Predictions of a model fitted to DFT (not calculations).

Calculations on a monolayer MoS2 channel with an a-Ta0.6La0.4O2.1 dielectric with ML-r²SCAN with hybrid band edges (remark: a learned potential made the glass; this method failed a lab check) yield a conduction band offset (CBO, Ta0.6La0.4O2.1 minus MoS2) of 2.36 eV.
Calculations on amorphous Mg2Y2O5 on monolayer WSe2 with ML-r²SCAN with hybrid band edges (remark: a learned potential made the glass; this method failed a lab check) yield a conduction band offset (CBO, Mg2Y2O5 minus WSe2) of 2.59 eV.
Calculations on a 4H-SiC channel with an a-Nb0.8Hf0.2O2.4 dielectric with ML-r²SCAN with hybrid band edges (remark: a learned potential made the glass; this method failed a lab check) yield a conduction band offset (CBO, Nb0.8Hf0.2O2.4 minus 4H-SiC) of -0.13 eV.
Calculations on a Ga2AsP channel with an a-Ga2Ti2O7 dielectric with ML-r²SCAN with hybrid band edges (remark: a learned potential made the glass; this method failed a lab check) yield a conduction band offset (CBO, Ga2Ti2O7 minus Ga2AsP) of 0.52 eV.
With ML-r²SCAN with hybrid band edges, we obtain for a 4H-SiC channel with an a-Nb0.8Ba0.2O2.5 dielectric (remark: a learned potential made the glass; this method failed a lab check) a conduction band offset (CBO, Nb0.8Ba0.2O2.5 minus 4H-SiC) of -0.08 eV.
With ML-r²SCAN with hybrid band edges, we obtain for a Si channel with an a-Ga0.9Dy0.1O1.5 dielectric (remark: a learned potential made the glass; this method failed a lab check; 4f levels left out) a conduction band offset (CBO, Ga0.9Dy0.1O1.5 minus Si) of -0.32 eV.
Calculations on a monolayer WS2 channel with an a-BO1.29N0.14 dielectric with ML-r²SCAN with hybrid band edges (remark: a learned potential made the glass; this method failed a lab check) yield a conduction band offset (CBO, B1O1.29N0.14 minus WS2) of 3.11 eV.
Calculations on amorphous Si0.8Al0.2O1.38N0.35 on GaN with ML-r²SCAN with hybrid band edges (remark: a learned potential made the glass; this method failed a lab check) yield a conduction band offset (CBO, Si0.8Al0.2O1.38N0.35 minus GaN) of 3.53 eV.